Er₄Ta₆SiTe₇ (P4/nmm)
functional: ML-LDA
density: 10.7 g/cm³

CaCu₂F₅ (I4̄2m)
functional: ML-r²SCAN
universal anisotropy index: 1.84